Estimates, from a fitted model

For each compound: ML-estimated bulk modulus [GPa]; ML-estimated enthalpy of formation from the elements [eV/atom]
La₃P₂ [Immm]: 71, -1.4
TbNiTl: 88, -0.45
Mg₀.₉₆₂Al₀.₀₉₈Si₀.₂₃₅Ge₀.₇₀₅O₂.₉₈₉: 143, -2.7
NaP(GeS₃)₂ [C2/c]: 23.8, -0.56
BaTiSi₂.₉Ge₀.₁O₉: 117, -3.2
Ba₃Al₃BF₁₈: 47.8, -3.9
Zn₂PdO₄: 172, -1.3
strontium phosphide: 41.6, -1.2
Co5Br2O4: 47.5, -1.1
LaTa₄Se₈: 86, -1.1
Cs₃In₂Br₉: 11.8, -1.6
titanium dicarbide: 214, -0.37
CeCoGe₅: 96, -0.43
Ca₂SnReSe₆ [P2₁/c]: 43.7, -1.0
Bi0.714Ni0.852Sc0.0434Au0.3906: 94, -0.07
Hf3Ag2S [P4132]: 141, -0.62